Estimates, from a fitted model

# ML-estimated volume per atom [Å³]; ML-estimated bulk modulus [GPa]
cesium holmium tin selenide Cs0.8Ho0.49Sn0.51Se2 | 33 20.2
Cd3PSe4I | 28 30.6
rubidium sodium iron chloride Rb3NaFeCl6 | 28 21.2
Li2Zn2Si6O15 | 12.0 76
Pr3SiTaO9 | 13.4 131
Er3ScRbO3F7 (Cmcm, No. 63) | 14.2 94
Sr2In2Ge2O9 | 13.7 108
gadolinium lanthanum selenide Gd3La5Se12 (Ia-3d, No. 230) | 27 67
Na2C5H12NBr3 | 12.5 11.8
C8H24I6N2Ni | 13.8 10.3
RbCuHSO5 | 13.0 37.0
Ti7SiO12 (I41/acd, No. 142) | 10.4 195
CsH3C4SI2O2 | 19.1 10.0
AlH7SeCl4O2 | 16.0 11.2
SiB6P2H18Cl4 | 12.5 9.4
Er3Se4O12F | 15.4 54